Neural-network predictions for possibly hypothetical materials (not simulated directly):

crystal	space group	case	functional	remark	result
trigonal Pt3 Rh5(0001) slab	No. 156	-	ML-r2SCAN	-	energy of fluorine adsorption with the regularized-restored SCAN (r²SCAN) functional 0.6 eV
orthorhombic Ir2 Y2 Zr1	No. 71	-	ML-r2SCAN	-	plasma energy ħω_p 3.6 eV
BiOI monolayer in contact with Mg (10-10)	-	-	ML-r²SCAN+rVV10	-	work per unit area to rigidly separate the interface 0.3 J/m^2
ScCoZn2	Pa-3	-	ML-r2SCAN	-	plasma energy ħω_p 1.9 eV
calcite-structured MgCO3 (10−14)–Pb (001) interface	-	-	ML-r²SCAN+rVV10 with HSE06 band edges	-	ΦBn 2.4 eV
Cu host with In solute at T = 900 K	-	-	ML-r2SCAN	-	free energy of grain boundary segregation -0.5 eV
TiNiGeMo2O11	P21/c	-	ML-r²SCAN+U+rVV10	-	G-modulus 73 GPa
Al-terminated 211 MAX-structured Ta2AlC (0001)–Ca (111) interface	-	-	ML-r²SCAN+rVV10	this method failed a lab check	work of separation W_sep 2.0 J/m^2
monoclinic Al1 In3 Mg6 Mn2 Se12	No. 6	-	ML-r2SCAN	-	K0 41 GPa
monoclinic Al1 In3 Y1	No. 10	-	ML-r2SCAN	-	estimated Eg 0.0 eV
orthorhombic Ga1 La9 Te11	No. 47	-	ML-HSE06	-	estimated Eg 0.0 eV
YCuS2 (100) covered by SrNb2O6 (101)	-	-	ML-r²SCAN+rVV10 with HSE06 band edges	-	valence-band offset (SrNb2O6 minus YCuS2) -3.0 eV
NaPaBrCl4	C2/m	-	ML-r2SCAN	-	r2SCAN high-frequency relative permittivity 3.1
monoclinic Co1 Na1 Ni2 O4	No. 11	-	ML-r²SCAN+U	-	estimated Eg 2.4 eV
Y(OH)3	P63/m	-	ML-GW (G0W0 from r²SCAN)	-	estimated Eg 6.8 eV
monoclinic Al1 Nb1 O4(001) slab	No. 12	-	ML-r2SCAN	-	ionization potential 7.2 eV
crystalline Nb3Zr/amorphous Al2O3	-	-	ML-r2SCAN	a learned potential made the glass	unrelaxed Wad 3.3 J/m^2
tetragonal As4 B1 Ca1 Ge1 Sn1	No. 82	-	ML-HSE06	-	estimated Eg 0.0 eV
tetragonal Fe1 Ge2 Pt1 Ta2	No. 122	indium-on-germanium substitution, defect formation energy minimized over growth conditions	ML-r²SCAN with HSE06 band edges	further charges may be stable	formation energy ΔEf with the Fermi level at the center of the bandgap 0.8 eV
orthorhombic Ag4 Ga3 Pt1 Zn8	No. 44	-	ML-r2SCAN	-	estimated Eg 0.0 eV
CoNi8Cu2	C2/m	(20-1) surface	ML-r2SCAN	-	surface energy σ 2.3 J/m^2
tetragonal Se1 Te2 Zn3(112) slab	No. 119	-	ML-r2SCAN	-	surface energy σ 0.4 J/m^2
Ca3HfSn12Ru3	P4/mmm	-	ML-r2SCAN	-	K0 77 GPa
orthorhombic Se2 Si1	No. 72	nitrogen-on-selenium substitution	ML-HSE06	further charges may be stable	(-/0) level relative to the valence band maximum 0.9 eV